Estimates for ideal, clean interfaces

Compound, Method, Remark, Ideal work of separation [J m-2]
cubic FeCo(110) deposited on hexagonal neodymium oxide (01-11), ML-predicted r²SCAN+rVV10, this method failed a lab check: work of separation, 1.59
orthorhombic Y4C5(010) deposited on hexagonal molybdenum disulfide (0001), ML-predicted r²SCAN+rVV10, this method failed a lab check: work of separation, 1.12
P63/mmc Mg(10-11) on Pm-3m YbHg(110), ML-predicted r²SCAN+rVV10, -, 1.64
monoclinic InGa3N4(010) [wurtzite (11-20)] deposited on hexagonal indium nitride (10-10), ML-predicted r²SCAN+rVV10, -, 1.9
orthorhombic LaRh(010) deposited on hexagonal Hf5Ge3(0001), ML-predicted r²SCAN+rVV10, -, 2.23
hexagonal magnesium(0001) deposited on tetragonal cadmium diarsenide (110), ML-predicted r²SCAN+rVV10, this method failed a lab check: work of separation, 0.93
body-centered cubic sodium(111) deposited on hexagonal aluminum nitride (10-10), ML-predicted r²SCAN+rVV10, this method failed a lab check: work of separation, 1.13
cubic LaPd3(110) deposited on rhombohedral copper aluminum oxide (01-12), ML-predicted r²SCAN+rVV10, this method failed a lab check: work of separation, 1.67
face-centered cubic gold(100) deposited on CrSi2-type niobium digermanide (0001), ML-predicted r²SCAN+rVV10, -, 2.56
Pmmn Cu3Al(100) on R-3m Sb2Te3(0001), ML-predicted r²SCAN+rVV10, this method failed a lab check: work of separation, 0.73
P6/mmm AlB2(10-11) on I-42d CdSnAs2(110), ML-predicted r²SCAN+rVV10, this method failed a lab check: work of separation, 1.16
P-31c Ti3O(10-10) on P-31m Li2ZrF6(10-10), ML-predicted r²SCAN+rVV10, this method failed a lab check: work of separation, 1.16
P-3m1 La2O2Se(0001) on R-3m KErS2(0001), ML-predicted r²SCAN+rVV10, -, 0.27
C2/c GdNbO4(110) on Fm-3m RbCl(100), ML-predicted r²SCAN+rVV10, -, 0.67
tetragonal SrGa4(101) deposited on body-centered cubic lithium(111), ML-predicted r²SCAN+rVV10, -, 2.08
hexagonal titanium(10-11) deposited on cubic lanthanum hexaboride (111), ML-predicted r²SCAN+rVV10, -, 3.9